Machine-learning estimates (not simulated directly).

Calculations on Fm-3m ZrO2(110) on R-3m CdCN2(11-20), fit 3 with ML-r2SCAN+rVV10 with HSE06 band edges yield a valence offset (film less substrate) of -1.15 eV.

Calculations on glassy B5Sb14Se81 with ML-r2SCAN+rVV10 (remark: a learned potential made the glass) yield a density of 4.51 g/cm³.

With ML-r2SCAN+rVV10, we obtain for glassy Zr0.66Hf0.25Y0.09O1.955 (remark: a learned potential made the glass) a Young's modulus of 140 GPa.

With ML-r2SCAN+rVV10, we obtain for BaBr2 in Pnnm (remark: without LO-TO splitting) a top optical phonon of 138 cm-1.

Calculations on In10CuNi2MoIr in F-43m with ML-r2SCAN+rVV10 yield a shear modulus of 41.7 GPa.

Calculations on the (10-10) face of Ca7Ta2O12 (calcium tantalum oxide) in R32 with ML-RPBE yield an adsorption energy of C by RPBE of 4.34 eV.

Calculations on the (1-11) surface of CrSi15(CN2)8N16 in P1 with ML-r2SCAN yield a surface energy of 1.33 J/m2.

Calculations on the (11-20) surface of SrGaSn5 in P3m1 with ML-r2SCAN yield a surface energy of 0.47 J/m2.

With ML-r2SCAN with HSE06 band edges, we obtain for ZrNi2Ga on F-terminated diamond(110) (remark: this method failed a lab check) an electron barrier of 0.61 eV.

Calculations on KPtAtO6 in P312 with ML-r2SCAN yield a mean electron mass of 1.97 m_e.

With ML-r2SCAN+rVV10, we obtain for glassy C51Fe29H20 (mass density 1.807 g cm⁻³) (remark: a learned potential made the glass) a Young's modulus of 121 GPa.

With ML-HSE06, we obtain for Br on Se's site in Ge4Se9 in Pca21 (remark: further charges may be stable) a transition level above valence band (+1/0) of 1.29 eV.

Calculations on LaW8O24 (lanthanum tungsten oxide) in I4/mmm with ML-HSE06 yield a predicted band gap of 0.00 eV.

Calculations on Sr8Er4Ta3NbO24 in P21/c with ML-r2SCAN yield a hole mass of 5.5 m_e.

Calculations on the (201) face of ZrW4N8 (zirconium tungsten nitride) in P1 with ML-PBEsol yield a surface energy of 1.70 J/m2.

With ML-r2SCAN+rVV10, we obtain for a film of TmMg(110) on hexagonal CdS(10-10) (remark: this method failed a lab check) a work of separation of 1.84 J/m².